Machine-learning estimates, not calculations

When a single Fe atom replacing Al adjacent to a single O atom replacing N in wurtzite AlN is calculated with estimated HSE06 (remark: shallow levels aren't counted), the 0/-2 level, VBM-referenced is 5.42 eV.

When the nearest-neighbour pair of B substituting for Hf and the O_i defect in monoclinic HfO2 (P21/c) is calculated with surrogate HSE06 (remark: shallow levels aren't counted), the location of ε(+2/+1) above the valence band edge is 0.55 eV.

When interstitial Li next to interstitial Li in α-quartz SiO2 is calculated with ML-predicted HSE06, the Fermi-level-dependent binding energy at mid-gap is -1.17 eV.

When one Se atom in place of a host O atom and interstitial Be on neighbouring sites in Si2N2O (Cmc21) is calculated with ML-HSE06, the binding energy in the neutral charge state is 0.95 eV.

When Ag on Ga's site next to Na on Ga's site in hexagonal GaN is calculated with surrogate HSE06, the charge-neutral pair binding energy is 0.93 eV.

We ran surrogate HSE06 on a complex of substitutional phosphorus on the indium sublattice and a copper interstitial in zinc-blende InP and found that its binding energy with pair and constituents neutral is 0.72 eV.

When interstitial Sb, q = +3 in zircon, ZrSiO4 is calculated with ML-r2SCAN, the diffusion barrier is 1.53 eV.

When an extra O atom between lattice sites and substitutional Be on the Zr site side by side in m-ZrO2 is calculated with surrogate HSE06 (remark: shallow levels aren't counted), the transition level above valence band (0/-2) is 1.92 eV.